formula & space group & system & theory & swap energy ΔE_swap for two nearby atoms [eV] \\
\hline
ordered Ti0.875Hf0.125C & Fm-3m, no. 225 & Hf/Ti site exchange, charge: 0 & ML-r2SCAN meta-GGA & 0.09 \\
La2Pd2Ag3 & C2/m, no. 12 & Ag/La site exchange, charge: 0 & ML-r2SCAN meta-GGA & 1.59 \\
Ga6AlSn & P4/mmm, no. 123 & Sn/Ga site exchange, charge: 0 & ML-r2SCAN meta-GGA & -0.02 \\
SrNi2In & R-3m & Ni and Sr on each other's sites, charge: 0 & ML-r2SCAN meta-GGA & 3.59 \\
V3SiAgSn2Ge3 & Pm, no. 6 & Si/Ge site exchange, charge: 0 & ML-r2SCAN meta-GGA & -0.10 \\
chalcopyrite magnesium germanium diarsenide & - & Ge/Mg site exchange, charge: 0 & ML-r2SCAN meta-GGA & 1.31 \\
actinium oxychloride & P4/nmm, no. 129 & Ac/Cl site exchange, charge: 0 & ML-r2SCAN meta-GGA & 9.08 \\
Co4Ni5Si & P4/m & Si and Ni on each other's sites, charge: 0 & ML-r2SCAN meta-GGA & 0.69 \\
Hf4Co2C & Fd-3m & Co and Hf on each other's sites, charge: 0 & ML-r2SCAN meta-GGA & 2.45 \\
Hf2NbGe & P4/mmm, no. 123 & Ge/Hf site exchange, charge: 0 & ML-r2SCAN meta-GGA & 2.40 \\
OCoP & Pnma, no. 62 & Co/O site exchange, charge: 0 & ML-r2SCAN meta-GGA & 4.18 \\
Mn5Al8 & R3m, no. 160 & Al/Mn site exchange, charge: 0 & ML-r2SCAN meta-GGA & -0.12 \\
Sb4As3 & R-3m, no. 166 & As/Sb site exchange, charge: 0 & ML-r2SCAN+rVV10 & 0.12 \\
ZnIn2SiN4 & P21/c, no. 14 & Zn/In site exchange, charge: 0 & ML-r2SCAN meta-GGA & 0.45 \\
Sr5Rh3 & R-3m, no. 166 & Rh/Sr site exchange, charge: 0 & ML-r2SCAN+rVV10 & 3.27 \\
ordered W0.75Mo0.25 & Fm-3m, no. 225 & Mo/W site exchange, charge: 0 & ML-r2SCAN meta-GGA & -0.07 \\
ordered Hg0.5Zn0.5SiAs2 & I-4, no. 82 & Hg/Zn site exchange, charge: 0 & ML-r2SCAN meta-GGA & 0.03 \\
CrZr3S6 & R-3, no. 148 & Cr/Zr site exchange, charge: 0 & ML-r2SCAN meta-GGA & 1.29 \\
Ba5La4Si5O21 & P-1, no. 2 & Ba/Si site exchange, charge: 0 & ML-r2SCAN meta-GGA & 5.77 \\
Mg3Zr9Ag2Ir2 & Amm2, no. 38 & Mg/Zr site exchange, charge: 0 & ML-r2SCAN meta-GGA & 0.19 \\
Sr2Nd2InSbO10 & P21/c, no. 14 & In/Sb site exchange, charge: 0 & ML-r2SCAN meta-GGA & 0.65 \\
Pb2H6SrN8O4 & C2/c, no. 15 & N/O site exchange, charge: 0 & ML-r2SCAN+rVV10 & 2.43 \\
Ir3Ge7 & Im-3m, no. 229 & Ge/Ir site exchange, charge: 0 & ML-r2SCAN meta-GGA & 3.21 \\
Ti2GePt3 & C2221, no. 20 & Ge/Pt site exchange, charge: 0 & ML-r2SCAN meta-GGA & 1.43 \\